A machine-learned model estimated all of the following values to approximate the stated functional; they are not calculations or measurements. Some random noise has been added.

The ML-estimated r2SCAN relaxed interfacial work of separation for an interface holding S at a dose of 1.4e15 cm^-2 between Au(111) and TiSi2(010) (C49 structure) (remark: not checked against measurements) is 0.0 J/m².
Modelling the CoAl(110)/TaN(11-20) (ε-TaN structure) junction incorporating C at a dose of 1.0e15 cm^-2 (remark: not checked against measurements) with ML-estimated r2SCAN, one finds that the relaxed film-substrate work of separation is 1.08 J/m².
Within ML-estimated r2SCAN+rVV10, the work of adhesion (energy per area to part the interface into relaxed surfaces, leaving the impurity where the energy is lower) for the CuAu(101)/molybdenum disilicide-type WSi2(101) interface after the addition of 1.0e15 Al atoms per square centimetre (remark: this method has passed no lab check, and failed one on pairs that react) comes to 3.2 J/m2.
The ML-estimated HSE06 functional places the pair binding strength (energy by which the neutral pair lies below its separate neutral constituents) for F on the N sublattice next to a single Ru atom replacing B in cubic BN at 0.84 eV.
With ML-estimated r2SCAN, the relaxed separation work for the interface between Cu(001) and CaF2(111) (fluorite structure) containing Mn at an areal density of 7.9 nm^-2 (remark: not checked against measurements) is 0.88 J/m2.
We report the ML-estimated r2SCAN segregation energy per dopant atom for an extra Ti atom between lattice sites at the W/Si(110) interface (remark: an idealized interface) as -1.5 eV.
Entry for Pt(111) deposited over H at a coverage of 0.59 ML on rutile-type SnO2(101) (remark: this method failed a lab check: a work of adhesion's change between two substrates): ML-estimated r2SCAN+rVV10 relaxed film-substrate work of separation = 1.3 J/m2.
The value we adopt for the ML-estimated r2SCAN interface segregation energy (lowest-energy interface site minus semiconductor bulk site) of Be on the Ge sublattice at the junction of Y and Ge(001) (remark: an idealized interface) is -1.58 eV.
Property: pair dissociation energy (energy needed to split the neutral pair into isolated neutral defects); system: CdTe with Zr at a site normally held by Cd sitting right next to an extra F atom between lattice sites; ML-estimated HSE06 value: about 3.2 eV.
Q: What is the ML-estimated r2SCAN relaxed work of adhesion for NiAl(110) deposited over 7.0 O atoms per square nanometre on MnP-type NiSi(111) (remark: not checked against measurements)? A: 1.4 J/m2.
Note that the ML-estimated r2SCAN+rVV10 work of separation for the In(101)/rock salt-type ZrC(001) boundary decorated with 11.8 Cl atoms per square nanometre (remark: this method has passed no lab check, and failed one on pairs that react) is 0.8 J/m2.
The relaxed separation work (lower of the values for leaving the impurity on the film or on the substrate) that ML-estimated r2SCAN assigns to an interface holding F impurities at 1.2e15 cm⁻² between Li(110) and wurtzite-type AlN(11-20) (remark: not checked against measurements) is 1.8 J/m2.
We report the ML-estimated r2SCAN interface segregation energy (referenced to the dopant inside the semiconductor, negative if the best interface site attracts it) for HfH2 on Si(001) with the F interstitial at the interface (remark: an idealized interface) as -1.4 eV.
Result for the interface between Pt(111) and spinel-type MgAl2O4(001) containing 13.1 H atoms per square nanometre (remark: not checked against measurements), ML-estimated r2SCAN level, relaxed work of adhesion: about 0.1 J/m2.
Here the work of adhesion (energy per area to part the interface into relaxed surfaces, leaving the impurity where the energy is lower) for the Mg(0001)/MoB2(10-14) (rhombohedral MoB2 structure) interface after the addition of a sheet density of 5.1e14 S atoms per cm² (remark: this method has passed no lab check, and failed one on pairs that react) is given by ML-estimated r2SCAN+rVV10 as 1.1 J/m2.
Note that the ML-estimated HSE06 binding energy (neutral pair relative to its separate neutral parts, positive if bound) for a complex of the Cu_i defect and the Cr_i defect at nearest-neighbour separation in InGaAs2 is about 0.32 eV.
ML-estimated HSE06 predicts the defect-pair binding energy for substitutional Mn on the Si site with a single Co interstitial as its nearest neighbour in silicon (remark: all defects neutral) to be 1.6 eV.
In the case of an interstitial W atom where Yb (fcc) meets Si(111) (remark: an idealized interface), the segregation energy (energy change on moving the dopant from inside the semiconductor to its most stable interface site) from ML-estimated r2SCAN is -0.6 eV.
